According to ML-DFT (r2SCAN), a Mo₃Lu gate electrode on a-HfO₂, with 7 interfacial O atoms per nm² (remark: a learned potential made the glass; this method failed a lab check) has an effective work function of 3.7 eV.

According to ML-DFT (r2SCAN), an Al₃Au gate electrode on a-SiO₂ (remark: a learned potential made the glass; this method failed a lab check) has an effective work function of 4.0 eV.

At the ML-DFT (r2SCAN) level, crystalline PbC on amorphous ZrO2 (remark: a learned potential made the glass; this method failed a lab check) shows an effective work function of 4.1 eV.

At the ML-DFT (r2SCAN) level, a crystalline Ti₃HfN₄ gate electrode on a-HfO₂ (remark: a learned potential made the glass; this method failed a lab check) shows an effective work function of 3.6 eV.

According to ML-DFT (r2SCAN), a crystalline PtTa gate electrode on a-Al₂O₃ (remark: a learned potential made the glass; this method failed a lab check) has an effective work function of 4.5 eV.

According to ML-DFT (r2SCAN), CaSi on amorphous HfO2 with 2 O/nm² between them (remark: a learned potential made the glass; this method failed a lab check) has an effective work function of 3.4 eV.

According to ML-DFT (r2SCAN), Ti3Y on amorphous Al2O3 with 7 O/nm² between them (remark: a learned potential made the glass; this method failed a lab check) has an effective work function of 3.2 eV.

According to ML-DFT (r2SCAN), a VSc gate electrode on a-ZrO₂ (remark: a learned potential made the glass; this method failed a lab check) has an effective work function of 3.6 eV.

According to ML-DFT (r2SCAN), a MoTa gate electrode on a-SiO₂ (remark: a learned potential made the glass; this method failed a lab check) has an effective work function of 4.0 eV.

At the ML-DFT (r2SCAN) level, a crystalline Hf₃PtN₄ gate electrode on a-Al₂O₃, with 7 interfacial O atoms per nm² (remark: a learned potential made the glass; this method failed a lab check) shows an effective work function of 5.1 eV.

At the ML-DFT (r2SCAN) level, NiTl on amorphous HfSiO4 (remark: a learned potential made the glass; this method failed a lab check) shows an effective work function of 4.1 eV.

At the ML-DFT (r2SCAN) level, an AgTl gate electrode on a-SiO₂ (remark: a learned potential made the glass; this method failed a lab check) shows an effective work function of 3.7 eV.